formula; space group; method; imaginary dielectric function ε_2 (interband only) at 2 eV
Eu3Al2Si6SnSb4; Cmc21; ML-r2SCAN+rVV10; 12.5